Properties predicted by machine learning for possibly hypothetical materials:

BaCoO2 (space group Cmmm) was studied in ML-hybrid DFT (HSE06), where its optical permittivity ε_opt equals 4.38.
Within ML-HSE06 on a learned potential's paths, Ag vacancy migration in AgAlSe2 (space group I-42d) (ion charge: 1, path: the easiest) is found to have a migration energy barrier of 0.42 eV.